Approximate values: calculated results with some random noise added.

Entry for the Al0.5Ga0.5As/GaAs(001) heterojunction: approximate HSE06 ΔE_c (Al0.5Ga0.5As relative to GaAs) = 0.2 eV.
At the approximate HSE06 level, the ΔE_c (GaAs relative to Ge) for the interface between the GaAs film and the Ge(110) substrate is -0.07 eV.
Within approximate r2SCAN, the ΔE_c (Al0.25Ga0.75As relative to GaAs) for the Al0.25Ga0.75As/GaAs(001) heterojunction comes to about 0.0 eV.
The entry for the interface of Ge on Si0.25Ge0.75(001) (remark: the alloy is an ordered stand-in) records the approximate HSE06 ΔE_c (Ge relative to Si0.25Ge0.75) as 0.14 eV.
Entry for the interface of Si0.5Ge0.5 on Si(111) (remark: the alloy is an ordered stand-in): approximate r2SCAN ΔE_c (Si0.5Ge0.5 relative to Si) = 0.07 eV.
For the interface of Si0.75Ge0.25 on Si(001) (remark: the alloy is an ordered stand-in), we find the approximate r2SCAN ΔE_c (Si0.75Ge0.25 relative to Si) to be about -0.1 eV.
If approximate HSE06 is used for the In0.5Ga0.5P/GaAs(001) heterojunction, the resulting ΔE_c (In0.5Ga0.5P relative to GaAs) is about 0.2 eV.
For the interface between the Si0.75Ge0.25 film and the Si(001) substrate (remark: the alloy is an ordered stand-in), the approximate HSE06 ΔE_c (Si0.75Ge0.25 relative to Si) is 0.0 eV.
For the interface between the Si0.5Ge0.5 film and the Si(110) substrate (remark: the alloy is an ordered stand-in), the approximate r2SCAN ΔE_c (Si0.5Ge0.5 relative to Si) is 0.00 eV.
Modelling the In0.5Al0.5As/In0.5Ga0.5As(001) heterojunction with approximate r2SCAN, one finds that the ΔE_c (In0.5Al0.5As relative to In0.5Ga0.5As) is about 0.67 eV.
Approximate HSE06 ΔE_c (Al0.5Ga0.5As relative to GaAs) for the Al0.5Ga0.5As/GaAs(001) heterojunction: 0.33 eV.
For the interface of Si on Si0.75Ge0.25(001) (remark: the alloy is an ordered stand-in), the approximate r2SCAN ΔE_c (Si relative to Si0.75Ge0.25) is about -0.09 eV.
The ΔE_c (Ge relative to Si) obtained with approximate r2SCAN for the Ge/Si(110) heterojunction is 0.03 eV.
Result for the interface between the Si0.75Ge0.25 film and the Si(001) substrate (remark: the alloy is an ordered stand-in), approximate HSE06 level, ΔE_c (Si0.75Ge0.25 relative to Si): -0.10 eV.
The approximate HSE06 number for the ΔE_c (Si0.75Ge0.25 relative to Si) of the interface between the Si0.75Ge0.25 film and the Si(001) substrate (remark: the alloy is an ordered stand-in) is -0.01 eV.
With approximate HSE06, the ΔE_c (Ge relative to Si) for the Ge/Si(001) heterojunction is about 0.3 eV.
Checked the approximate HSE06 ΔE_c (Ge relative to Si) for the Ge/Si(001) heterojunction and got about 0.32 eV.
